1. Ge1 Ru1 Y1 in Pnma: ML-DFT-r2SCAN modulus of elasticity in shear 54 GPa
2. Hf1 Ir1 Pt1 Ti1 in P2: ML-DFT-r2SCAN modulus of elasticity in shear 65 GPa
3. As1 N1 O1 Th2 in P42/nmc: ML-DFT-r2SCAN modulus of elasticity in shear 62 GPa
4. Cl6 K1 Tc1 in P4/nbm: ML-DFT-r2SCAN modulus of elasticity in shear 6 GPa
5. Mg4 Ti1 Zn5 in P4/mmm: ML-DFT-PBEsol modulus of elasticity in shear 34 GPa
6. F10 S1 Sn3 in Ama2: ML-r2SCAN+rVV10 modulus of elasticity in shear 15 GPa
7. Ba2NiCuN2 in P-6m2: ML-DFT-r2SCAN modulus of elasticity in shear 35 GPa
8. Ca5 Ni1 O8 Zn2 in C2/c: ML-r2SCAN+U modulus of elasticity in shear 70 GPa
9. Al2 Ba1 in P42/mmc: ML-DFT-r2SCAN modulus of elasticity in shear 27 GPa
10. Al1 Co6 Sc4 Sn1 Ti4 in Cmmm: ML-DFT-r2SCAN modulus of elasticity in shear 67 GPa
11. Ga1 La2 Pt4 Si3 in P-4m2: ML-DFT-r2SCAN modulus of elasticity in shear 45 GPa
12. Ca3 Gd2 Pd3 Pt1 V2 in Cmcm: ML-DFT-r2SCAN modulus of elasticity in shear 27 GPa